1. B2P2H10 [P1, triclinic]: ML-r2SCAN+rVV10 hole mass 2.65 m_e
2. Co35B41H24 glass (at.%, mass density 2.522 g cm⁻³): ML-r2SCAN+rVV10 (remark: a learned potential made the glass) Young's modulus 291 GPa